Machine-learning estimates, not calculations

crystal & case & method & binding energy (positive if they attract) (Fermi level at the valence band's top) [eV] \\
\hline
AsGa & complex formed by a B-on-Ga substitution and an Y-on-Ga substitution & surrogate hybrid DFT (HSE06) & 0.18 \\